Estimates, from a fitted model

# ML-estimated modulus of rigidity [GPa]; ML-estimated volume modulus [GPa]; ML-estimated formation enthalpy [eV/atom]
CoCl3: 13.6, 23.1, -0.87
Ni4Sb8.17Sn3.83: 39.7, 73, -0.24
Pm-3m KCaCl3: 12.9, 24.7, -2.59
Fe0.235Al0.705O: 106, 199, -2.91
SrCo2Sb9: 42.6, 78, -0.27
Mo0.8Nb0.2Se2: 32.6, 52, -0.79
LaAl0.12Ni4.88: 60, 136, -0.27
CaCsFe4As4: 32.4, 53, -0.48
P6/mmm Sr0.97Ba0.03Ga2: 31.3, 45.7, -0.47
Cd2GeS4: 18.1, 44.4, -0.67
Ga1.727Sc0.25Fe0.028Si0.995O5: 70, 165, -2.72
Ag2Y2GeS6: 26.5, 63, -1.26
Al0.995Mg0.005HO2: 131, 153, -2.60
Mn2GaSe2: 19.7, 36.5, -0.67
BaI2O8: 20.4, 40.0, -0.89
Mg2Fe3RhO8: 65, 168, -2.00
K4Hf2MgAgF15: 21.4, 49.6, -3.47
ZnN2: 36.4, 80, 0.12
Ba2.95Sr0.05Sb2: 15.3, 29.4, -1.19
Zr0.75Ti0.25C0.95: 170, 220, -1.04
tetragonal Mg0.25Sr1.75RuO4 (I4/mmm, tetragonal): 66, 152, -2.40
Al0.4Pt3.6: 76, 275, -0.26
BaDy2Fe2O7: 72, 152, -2.93
Mg2Ga0.1185Si0.6715Sn0.2Sb0.01: 41.3, 51, -0.24